Machine-learned estimates follow: all values approximate what the named method would give, and none is a calculation or measurement. Some random noise has been added.

The incremental binding energy (separate cluster and interstitial minus the combined complex, all neutral) for the Nb_i defect held at a vacancy whose nearest neighbours include two Mg in Ge, according to ML-estimated HSE06, is about 2.2 eV.
For the Ba-on-Si substitution and a single Au interstitial on neighbouring sites in Si, the ML-estimated HSE06 defect-pair binding energy (all species neutral, positive for attraction) is 2.2 eV.
The ML-estimated HSE06 functional places the neutral binding energy (referenced to the two isolated neutral defects, positive if pairing is favoured) for substitutional C paired with a single Al atom replacing Si at nearest-neighbour distance in Si at 0.6 eV.
According to ML-estimated HSE06, the association energy (energy released on pairing, with all species neutral) for a defect pair in Si (Fd-3m) with the W_Si substitutional defect next to the Se_Si substitutional defect equals 1.88 eV.
According to ML-estimated HSE06, the association energy (energy released on pairing, with all species neutral) for the nearest-neighbour configuration of Ba on a host lattice site and Ba at a site normally held by Si in silicon equals 2.6 eV.
Based on ML-estimated HSE06, the neutral-interstitial binding energy for a complex of one vacancy and two Te on adjoining lattice sites in germanium with the Fe_i defect attached is estimated at 2.76 eV.
In the ML-estimated HSE06 description of substitutional Zr immediately neighbouring Au at an interstitial site in Si, the pair binding energy (energy of the isolated neutral defects minus that of the neutral pair) is 2.6 eV.
Applied to the O_i defect trapped by the Se2V cluster in germanium (remark: all defects neutral), ML-estimated HSE06 gives the binding energy of the added interstitial as 1.69 eV.
Our ML-estimated HSE06 estimate of the defect-pair binding energy (all species neutral, positive for attraction) for one Cr atom in an interstitial position paired with La occupying one Ge site at nearest-neighbour distance in SiGe, ordered as zinc blende (the real alloy is random) is 1.82 eV.
